Neural-network predictions for real and hypothetical materials (not simulated directly):

At the ML-r2SCAN+rVV10 with HSE06 band edges level, interstitial S in Fe2ScSbS5 (P21/c) (in the growth that favours it most) (remark: further charges may be stable) shows a formation energy with Fermi level at valence band top (charge +2) of 0.7 eV.
According to ML-r2SCAN with HSE06 band edges, substitutional chromium on the beryllium site in trigonal Be2SeS (P3m1) (in the growth regime where the defect forms most readily) (remark: further charges may be stable) has a formation energy with Fermi level at valence band top (charge +2) of 0.3 eV.
According to ML-r2SCAN with HSE06 band edges, interstitial Ga in Ga2Ge2O7 (C2/c) (in the growth that favours it most) (remark: further charges may be stable) has a formation energy with Fermi level at valence band top (charge +2) of -3.4 eV.
At the ML-r2SCAN with HSE06 band edges level, a cadmium-on-tin antisite defect in rhombohedral cadmium tin oxide CdSnO3 (R-3) (in the growth regime where the defect forms most readily) (remark: further charges may be stable) shows a formation energy with Fermi level at valence band top (charge +2) of 2.8 eV.
At the ML-r2SCAN with HSE06 band edges level, the niobium vacancy in orthorhombic copper bismuth niobium oxide CuBi2Nb2O9 (Cmc21) (in the growth regime where the defect forms most readily) (remark: further charges may be stable) shows a formation energy with Fermi level at valence band top (charge +2) of 3.2 eV.
According to ML-r2SCAN with HSE06 band edges, a scandium-on-bismuth antisite defect in hexagonal bismuth scandium oxide BiScO3 (P63cm) (in the growth regime where the defect forms most readily) (remark: further charges may be stable) has a formation energy with Fermi level at valence band top (charge +2) of 0.4 eV.
At the ML-r2SCAN with HSE06 band edges level, the calcium vacancy in tetragonal calcium zinc molybdenum oxide Ca2ZnMoO6 (I4/m) (in the growth regime where the defect forms most readily) (remark: further charges may be stable) shows a formation energy with Fermi level at valence band top (charge +2) of 1.3 eV.
According to ML-r2SCAN with HSE06 band edges, an interstitial copper atom in cubic Si (Fd-3m) (in the growth regime where the defect forms most readily) (remark: further charges may be stable) has a formation energy with Fermi level at valence band top (charge +2) of 1.4 eV.